Q: What does ML-DFT (r2SCAN) give for a neutral Ir vacancy in IrP2O5 (C2/m) (Ir-rich)?
A: The defect formation energy is 0.4 eV.

Task: estimate the ML-DFT (r2SCAN) result for a neutral S vacancy in SiS2 (P-3m1) (S-rich).
Answer: defect formation energy 2.2 eV